Surrogate-model predictions

* monoclinic HfO2, I_O–V_O complex with charge +1: estimated r2SCAN migration energy 3.36 eV
* SiC in F-43m, interstitial O atom carrying total charge +2, 3C: estimated r2SCAN kinetic barrier to long-range diffusion 3.25 eV